Machine-learning estimates, not calculations

| Crystal | Method | Remark | Result |
|---|---|---|---|
| orthorhombic ScSi(010)/fcc Ni(100) stack | ML-predicted r2SCAN+rVV10 | - | separation work 3.5 J/m^2 |
| hexagonal AlB2(0001)/hexagonal MoTe2(0001) stack | ML-predicted r2SCAN+rVV10 | this method failed a lab check: work of separation | separation work 0.4 J/m^2 |
| fcc Pt(110)/L12 CuAu3(111) stack | ML-predicted r2SCAN+rVV10 | - | separation work 3.1 J/m^2 |
| trigonal Ti3O(10-11)/tetragonal Cu2CdSnS4(103) stack | ML-predicted r2SCAN+rVV10 | this method failed a lab check: work of separation | separation work 3.4 J/m^2 |
| Fd-3m Bi2Ir2O7(100) on Fm-3m Ag(110) | ML-predicted r2SCAN+rVV10 | - | separation work 1.2 J/m^2 |
| Im-3m Mo(110) on Pnma CoB(001) | ML-predicted r2SCAN+rVV10 | - | separation work 5.6 J/m^2 |
| bcc Ta(111)/cubic SrHg(100) stack | ML-predicted r2SCAN+rVV10 | - | separation work 2.5 J/m^2 |
| cubic Sr3SnO(110)/rhombohedral RbHoSe2(10-14) stack | ML-predicted r2SCAN+rVV10 | this method failed a lab check: work of separation | separation work 0.7 J/m^2 |
| cubic LaSe(100)/spinel Co3O4(100) stack | ML-predicted r2SCAN+rVV10 | this method failed a lab check: work of separation | separation work 3.9 J/m^2 |
| rhombohedral NiS(11-20)/β-Mn-type Mo3Al2C(110) stack | ML-predicted r2SCAN+rVV10 | - | separation work 3.3 J/m^2 |
| cubic TbHg(110)/orthorhombic Ir2Si(010) stack | ML-predicted r2SCAN+rVV10 | - | separation work 3.5 J/m^2 |
| cubic NiMnSb(110)/cubic CoAl(110) stack | ML-predicted r2SCAN+rVV10 | - | separation work 3.6 J/m^2 |
| monoclinic Ni3Sn4(001)/β-Mo2N(101) stack | ML-predicted r2SCAN+rVV10 | - | separation work 3.5 J/m^2 |
| P63/mmc Mo2GaC(0001) on C2/m AlNbO4(001) | ML-predicted r2SCAN+rVV10 | this method failed a lab check: work of separation | separation work 2 J/m^2 |
| orthorhombic LaGaO3(110)/rhombohedral Sr3P2O8(0001) stack | ML-predicted r2SCAN+rVV10 | - | separation work 1.3 J/m^2 |
| Pnma TiB(001) on P63/mmc Sm(0001) | ML-predicted r2SCAN+rVV10 | - | separation work 3.2 J/m^2 |
| I4/mcm Co2B(110) on Pm-3n Mo3Si(100) | ML-predicted r2SCAN+rVV10 | - | separation work 5.1 J/m^2 |
| cubic TiC(100)/tetragonal V5Si3(110) stack | ML-predicted r2SCAN+rVV10 | - | separation work 3.5 J/m^2 |
| fcc Pt(100)/tetragonal Y2BiO2(101) stack | ML-predicted r2SCAN+rVV10 | - | separation work 2.6 J/m^2 |
| orthorhombic PbCl2(100)/tetragonal SnO2(100) stack | ML-predicted r2SCAN+rVV10 | - | separation work 0.7 J/m^2 |
| orthorhombic InBr(010)/tetragonal AgYTe2(001) stack | ML-predicted r2SCAN+rVV10 | - | separation work 0.4 J/m^2 |
| P63/mmc MnSb(10-10) on Ima2 Ba2In2O5(100) | ML-predicted r2SCAN+rVV10 | this method failed a lab check: work of separation | separation work 2.3 J/m^2 |
| hexagonal ZnO(10-10)/monoclinic V2O5(001) stack | ML-predicted r2SCAN+rVV10 | - | separation work 0.4 J/m^2 |
| hexagonal Cr2AlC(0001)/SiO2(001) (I-42d) stack | ML-predicted r2SCAN+rVV10 | this method failed a lab check: work of separation | separation work 2.6 J/m^2 |
| tetragonal Nb3B2(100)/cubic Ca(111) stack | ML-predicted r2SCAN+rVV10 | - | separation work 2.3 J/m^2 |
| Tl(0001)–YVO4(110) interface | ML-predicted r2SCAN+rVV10 | this method failed a lab check: a work of adhesion's change between two substrates | ideal work of separation (W_sep) 0.5 J/m^2 |
| CrB-type NiB(010)/TaN(10-10) (P-6m2) stack | ML-predicted r2SCAN+rVV10 | - | separation work 2.4 J/m^2 |
| marcasite-type NiSb2(010)/cubic SiC2N4(110) stack | ML-predicted r2SCAN+rVV10 | this method failed a lab check: work of separation | separation work 0.7 J/m^2 |
| CrB-type TaB(001)/hexagonal Cr2AlC(0001) stack | ML-predicted r2SCAN+rVV10 | - | separation work 4.9 J/m^2 |
| Pm-3m PrMg(100) on I-4 Ti3Ge(110) | ML-predicted r2SCAN+rVV10 | - | separation work 2.3 J/m^2 |
| tetragonal FePt(101)/hcp Tl(10-10) stack | ML-predicted r2SCAN+rVV10 | - | separation work 2 J/m^2 |
| Ir(111)–HfN(110) interface | ML-predicted r2SCAN+rVV10 | this method has passed no lab check, and failed one on pairs that react | ideal work of separation (W_sep) 4.3 J/m^2 |